Estimates, from a fitted model

# ML-estimated workfunction [electron-volts]; ML-estimated atomic volume Ω [Å³]; ML-estimated modulus of compression [gigapascals]
Yb$_{0.8}$Ce$_{0.2}$B$_{5.86}$ (ytterbium cerium boride) = 3.1, 10.02, 160
LiBa4(GaAs2)3 = 3.4, 27.4, 42.9
intermetallic CaNi = 2.9, 21.7, 49.3
ZnP$_{3}$ (zinc phosphide) = 4.9, 18.43, 67
H$_{10}$SN$_{8}$ = 5.0, 9.02, 14.1
Se$_{13}$Ge$_{4}$ = 5.1, 27.6, 14.9
DyPd3S4 = 4.9, 18.21, 116
H$_{18}$Sb$_{2}$Sn$_{6}$BrN = 4.6, 16.67, 11.9
CoEuSeF (space group P4/nmm, tetragonal) = 3.8, 17.71, 66
Y$_{3}$Si (yttrium silicide) = 3.0, 27.3, 57
V2.8Ta0.2S4 (space group C2/m) = 4.9, 15.94, 97
intermetallic BaNi = 2.3, 28.6, 29.2
PrNi0.587B5.283 = 3.4, 10.13, 181
intermetallic BaCd$_{2}$Pt$_{4}$ = 3.6, 20.1, 113
CsFe1.42Ru0.58As2 = 1.4, 23.2, 42.9
Ba5Cu6O7 = 3.4, 19.57, 64
Mn$_{9}$O$_{8}$ (manganese oxide) = 4.5, 11.05, 151
La3In0.96Ga0.04Ge0.5S7 = 4.7, 24.1, 59
Te1.85Sb0.2Bi1.8Se1.15 = 5.1, 31.7, 41.3
Mo3O4 = 4.4, 11.40, 176
LaTeBr = 4.4, 31.6, 44.3
trichromium tetroxide = 4.8, 9.74, 214
NiMnO$_{2}$ (nickel manganese oxide) = 4.8, 9.95, 165
BaFe1.98Co0.02As2 = 3.1, 20.4, 68